amorphous Ge45Ti35La20 oxide was studied in ML-r²SCAN+rVV10 (remark: a learned potential made the glass), where its dens. equals 4.6 g/cm3.

amorphous zinc indium tin gallium oxide (Zn0.52In0.17Sn0.17Ga0.14O1.325) was studied in ML-r²SCAN+rVV10 (remark: a learned potential made the glass), where its dens. equals 6.0 g/cm3.

Within ML-r²SCAN+rVV10, amorphous titanium zirconium lanthanum oxide (Ti0.4Zr0.32La0.28O1.86) (remark: a learned potential made the glass) is found to have a dens. of 5.2 g/cm3.

Within ML-r²SCAN+rVV10, amorphous Si32.6Ba1.83Al1.47B0.73O49.43N13.94 (remark: a learned potential made the glass) is found to have a dens. of 2.6 g/cm3.

Within ML-DFT-r2SCAN, Zr-La-Si-Co glass (31 at.% La, 14 at.% Si and 13 at.% Co, balance Zr) (remark: a learned potential made the glass) is found to have a dens. of 6.3 g/cm3.

Within ML-r²SCAN+rVV10, amorphous Co48Mg32La20 oxynitride with 58% N (remark: a learned potential made the glass) is found to have a dens. of 5.1 g/cm3.

Within ML-r²SCAN+rVV10, amorphous Hf-Se-Ta (27 at.% Se and 26 at.% Ta, balance Hf) (remark: a learned potential made the glass) is found to have a dens. of 12.6 g/cm3.

amorphous Te-Ge-Sb (20 at.% Ge and 8 at.% Sb, balance Te) was studied in ML-r²SCAN+rVV10 (remark: a learned potential made the glass), where its dens. equals 5.6 g/cm3.

Within ML-r²SCAN+rVV10, amorphous Ta41La35P24 oxide (remark: a learned potential made the glass) is found to have a dens. of 6.1 g/cm3.

amorphous zinc tin gallium indium oxide (Zn0.48Sn0.22Ga0.21In0.09O1.37) was studied in ML-r²SCAN+rVV10 (remark: a learned potential made the glass), where its dens. equals 6.0 g/cm3.

amorphous silicon boron aluminum germanium oxide (Si0.48B0.33Al0.14Ge0.05O1.765) was studied in ML-r²SCAN+rVV10 (remark: a learned potential made the glass), where its dens. equals 2.2 g/cm3.

amorphous P52Ta48 oxide was studied in ML-r²SCAN+rVV10 (remark: a learned potential made the glass), where its dens. equals 4.9 g/cm3.

Within ML-r²SCAN+rVV10, amorphous Zr19.4Si16.6O48N16 (remark: a learned potential made the glass) is found to have a dens. of 4.2 g/cm3.

amorphous Zr23.9La15.3O40.7N20.1 was studied in ML-r²SCAN+rVV10 (remark: a learned potential made the glass), where its dens. equals 5.8 g/cm3.

Within ML-r²SCAN+rVV10, amorphous Al oxynitride with 5% N (remark: a learned potential made the glass) is found to have a dens. of 3.2 g/cm3.

amorphous Se-Ge-Te-Sb (28 at.% Ge, 24 at.% Te and 4 at.% Sb, balance Se) was studied in ML-r²SCAN+rVV10 (remark: a learned potential made the glass), where its dens. equals 4.7 g/cm3.